# Properties predicted by machine learning

* La2SrPd4Ge3 [C2/m, monoclinic]: ML-r2SCAN+rVV10 lowest plasma frequency ω_p 2.0 eV
* Ca6Zr2Ni4Ag [Pm, monoclinic]: ML-DFT-r2SCAN lowest plasma frequency ω_p 1.6 eV
* YPtAgSi2 [I-4m2, tetragonal]: ML-DFT-r2SCAN lowest plasma frequency ω_p 4.7 eV
* Pd2RhPt9 [P4/mmm, tetragonal]: ML-DFT-r2SCAN lowest plasma frequency ω_p 6.1 eV
* ZrTa2Se2S4 [P3m1, trigonal]: ML-r2SCAN+rVV10 lowest plasma frequency ω_p 0.4 eV
* MnV5ZnCo6Re4 [Cmmm, orthorhombic]: ML-DFT-r2SCAN lowest plasma frequency ω_p 2.2 eV
* LaYZn2Ga2 [P-3m1]: ML-DFT-r2SCAN lowest plasma frequency ω_p 2.5 eV
* LaTiP2 [P4/nmm, tetragonal]: ML-r2SCAN+rVV10 lowest plasma frequency ω_p 1.8 eV